# Approximate values from a learned model for real and hypothetical materials (not first-principles results)

- Ba0.5Sr0.5TiO3/SrSnO3 heterojunction on La0.5Bi0.5ScO3(001): an ML model of a dielectric-dependent hybrid with spin–orbit coupling (remark: this method failed a lab check) valence band lineup (first layer measured from the second layer) 1.03 eV